Surrogate-model predictions

Formula; Symmetry; Case; Functional; Result
m-ZrO2; -; Ag_Zr-P_O pair; ML-estimated HSE06; energy gain upon Ag_Zr(-3) + P_O(-1) → Ag_Zr–P_O(-4) 0.01 eV
monoclinic HfO2; P21/c; nearest-neighbour pair of the Cd-on-Hf substitution and Al on the Hf sublattice; ML-estimated HSE06; pair binding energy at total charge -1 1.22 eV